Predictions of a model fitted to DFT for real and hypothetical materials.

At the ML-r2SCAN+rVV10 level, amorphous Zr0.66Ga0.27Zn0.07O1.795 (remark: a learned potential made the glass) shows a density (d) of 5.42 g/cm3.
At the ML-r²SCAN level, the CuRhSiS4 (011) surface (Imma, orthorhombic) (from the bulk band edges) shows an ionization potential of 5.29 eV.
According to ML-r²SCAN, Tl2Cd2CuSnO8 (P4122) has a r2SCAN-calculated ε_inf of 5.75.
According to ML-HSE06 + spin-orbit coupling, GaAs/GaAs0.375P0.625 (substrate: In0.25Ga0.75As(001)) (remark: this method failed a lab check) has a conduction band lineup (second layer measured from the first layer) of 0.22 eV.
At the ML-r2SCAN+rVV10 level, the Pb–Sn antisite pair in PbSnSe2 (R3m, rhombohedral) (charge: 0) shows a close anti-site pair energy of -0.10 eV.
According to ML-r²SCAN, YZrSc3Cu2Ag (Immm, orthorhombic) has an elastic shear modulus of 37.5 GPa.
According to ML-r²SCAN, Mg2MnPd3 (P63/mmc, hexagonal) has a ΔE_f of -0.55 eV/atom.
At the ML-r2SCAN with HSE06 band edges level, LaB6 deposited on Si (111), with segregated P (remark: this method failed a lab check) shows an n-type Schottky barrier height of 0.40 eV.
At the ML-r²SCAN level, Sr3InAlO6 (R-3c) (at 300 K) shows a lattice contribution to thermal conductivity in the isotopically pure limit of 5.5 W/mK.
According to ML-r2SCAN+U, Cu5AuV4Ti2O13 (P21, monoclinic) has an elastic shear modulus of 51 GPa.
According to ML-r2SCAN+rVV10, amorphous Si28Sb22Se50 (remark: a learned potential made the glass) has an elastic modulus of 19.0 GPa.
According to ML-r2SCAN+rVV10, Ti5Si3 (10−10) (Mn5Si3 type) covered by Sb (0001) (remark: this method failed a lab check) has an ideal work of separation (W_sep) of 1.42 J m⁻².